Values estimated by a neural network for materials that may not exist (not calculations).

## MnNbSe4 (space group C2/m), (201) surface
an ML model of the study of adsorption in HSE06+D4 (starting from r2SCAN+rVV10's structures) results
energy of adsorption of sulfur from D4-corrected HSE06: 0.39 eV